orthorhombic cesium lithium iodide Cs$_2$LiI$_3$ in Pnma, orthorhombic by ML-r2SCAN+rVV10 → vibrational zero-point energy 17 meV per atom
tetragonal silver chromium bromide Ag$_2$CrBr$_4$ in I$\bar{4}$2m, tetragonal by ML-r2SCAN+rVV10 → vibrational zero-point energy 20 meV per atom
La6PdGe2S14 in P1 by ML-r2SCAN meta-GGA → vibrational zero-point energy 36 meV per atom
Sr4MnGa2S6F4 in Cmce by ML-r2SCAN meta-GGA → vibrational zero-point energy 37 meV per atom
tetragonal Zn$_2$SiO$_4$ (zinc silicate) in I$\bar{4}$2m, tetragonal by ML-r2SCAN+rVV10 → vibrational zero-point energy 80 meV per atom
K2HgSnS4 in C2 by ML-r2SCAN+rVV10 → vibrational zero-point energy 30 meV per atom
NiAl2SiO6 in C2/c by ML-r2SCAN+U → vibrational zero-point energy 91 meV per atom
KGd3SbAuO9 in Cc by ML-r2SCAN meta-GGA → vibrational zero-point energy 58 meV per atom